Estimated by a model fitted to DFT

Compound, Functional, Remark, Work of separation [J/m²]
Pb(001) on a wurtzite-type GaN(11−20) substrate, ML-predicted r2SCAN+rVV10, this method failed its lab check, 0.78
IrF3(10-11) on top of SrTe(100), ML-predicted r2SCAN+rVV10, -, 1.51
Pm-3n V3Sb(110) on Fm-3m Co2MnSn(110), ML-predicted r2SCAN+rVV10, -, 4.59
V6Si5(011) on top of PdHg(110), ML-predicted r2SCAN+rVV10, -, 2.49
trigonal Pr2O3(0001) on top of trigonal SiO2(10-11), ML-predicted r2SCAN+rVV10, -, 2.54
R-3m Sr3V2O8(0001) on I41/amd ScPO4(110), ML-predicted r2SCAN+rVV10, -, 1.13
Nb(110) on top of SrSn(001), ML-predicted r2SCAN+rVV10, -, 1.84
Pd4S(100) on top of Rb2Se(110), ML-predicted r2SCAN+rVV10, this method failed a lab check: work of separation, 1.07